Approximate values: calculated results with some random noise added.

If approximate HSE06 hybrid DFT is used for a complex of a tungsten-on-hafnium substitution and a missing oxygen atom in m-hafnium oxide, the resulting trap depth E_c − E_t (+/2+) is about 2.32 eV.
The approximate r2SCAN meta-GGA trap level E_t − E_v (3-/2-) for a complex of a scandium-on-hafnium substitution and a missing oxygen atom in HfZrO4 (HZO) (Pc, modeled as an ordered alloy) is about 4.36 eV.
Applied to Ga migration by the interstitial mechanism in MoS2 (P63/mmc, bulk 2H, charge +1) (remark: r2SCAN's barrier changed by -0.12 eV from the smaller supercell to the larger, so it may not be converged in the cell's size), approximate r2SCAN meta-GGA gives the barrier to migration along the (0 0 1) plane as about 1.04 eV.
Applied to Ge in place of Al or Ga at the interface of AlAs on GaAs(001) (1.56×10¹⁴ per cm²), approximate r2SCAN meta-GGA gives the E(solute at interface) − E(solute in bulk AlAs) as about 0.0 eV.
Approximate PBE0 predicts the binding energy (isolated defects minus complex) for Ga(Al)⁰ + v(O)⁻ → (Ga(Al)–v(O))⁻ for a complex of a gallium-on-aluminum substitution and a missing oxygen atom in θ-alumina (C2/m) to be about 1.53 eV.
[approximate r2SCAN meta-GGA] The highest solute-jump saddle-point energy E_sp for Se migration by the vacancy mechanism in ZnTe (F-43m, zinc-blende, on Te's site, paired with a vacancy of Te, charge 0) is about 1.8 eV.
As for orthorhombic MoP2 (010)/orthorhombic NiSi (011), the work of interfacial separation with approximate r²SCAN+rVV10 comes out at 2.37 J/m2.
With the approximate r2SCAN meta-GGA functional, the E_seg,min for Al alloyed with Ag (T = 450 K) works out to -0.10 eV.
In approximate r2SCAN meta-GGA, the energy barrier for three-dimensional migration associated with vacancy-assisted diffusion of substitutional sulfur on arsenic sites in zinc blende boron arsenide (F-43m, net charge 0) (remark: In r2SCAN the search met a form with two or more host atoms on other elements' sites, 4.0 eV under the path's top; The program warned of excitonic_instability at the lowest form or on the highest hop, so an electronic state may not be the lowest; At the highest saddle the closed shell isn't the lowest electronic state) is 6.87 eV.
The approximate HSE06 hybrid DFT prediction for the trap level E_t − E_v (2-/-) of a complex of an aluminum-on-silicon substitution and a vanadium-on-silicon substitution in 4H-silicon carbide is about 2.5 eV.
